GaAs0.5625P0.4375/gallium phosphide grown on Al0.75Ga0.25As(001) was studied in ML-HSE06 with spin–orbit coupling (remark: this method failed a lab check), where its valence band step from GaP to GaAs0.5625P0.4375 equals 0.1 eV.

In0.1875Al0.8125N/In0.125Al0.1875Ga0.6875N grown on Al0.1875Ga0.8125N(0001) was studied in ML-HSE06 with spin–orbit coupling (remark: this method failed a lab check), where its valence band step from In0.125Al0.1875Ga0.6875N to In0.1875Al0.8125N equals -0.3 eV.

In0.5625Al0.1875Ga0.25As/aluminum antimonide grown on GaAs0.0625Sb0.9375(001) was studied in ML-HSE06 with spin–orbit coupling (remark: this method failed a lab check), where its valence band step from AlSb to In0.5625Al0.1875Ga0.25As equals -0.2 eV.

HgS0.625Se0.125Te0.25/Al0.1875Ga0.8125As0.75P0.25 grown on In0.3125Ga0.6875As(001) was studied in ML-HSE06 with spin–orbit coupling (remark: this method failed a lab check), where its valence band step from Al0.1875Ga0.8125As0.75P0.25 to HgS0.625Se0.125Te0.25 equals 0.1 eV.